Properties predicted by machine learning for possibly hypothetical materials

## WTlO$_3$Cl (R$\bar{3}$m)
ML-r2SCAN results
ρ$_{calc}$: 6.69 g/cm3

## RuPd$_{12}$CuGa$_2$Y$_4$ (Pm)
ML-r2SCAN results
ρ$_{calc}$: 9.5 g/cm3

## GaPt2S3 (P-3m1)
ML-r2SCAN results
ρ$_{calc}$: 8.45 g/cm3

## TiCr$_2$Li$_3$O$_6$ (Ama2)
ML-r2SCAN+U results
ρ$_{calc}$: 4.12 g/cm3